Neural-network predictions for possibly hypothetical materials.

[ML-r2SCAN+rVV10 with HSE06 band edges] Zn(0001) bonded to orthorhombic perovskite-structured YAlO3(010): n-type Schottky barrier height = 3.48 eV
[ML-DFT (r2SCAN)] Si2N3H (space group Cmc21): effective mass of a hole (m*h) = 1.91 m₀
[ML-r2SCAN, quasi-harmonic to first order] KGaHf2O6 (space group Cmcm, no. 63): mean linear thermal expansion coefficient at 300 K from r2SCAN = 8.4 ppm/K
[ML-DFT (r2SCAN)] Ru7IrO16 (space group Immm), (100) surface: E_surf = 1.50 J m⁻²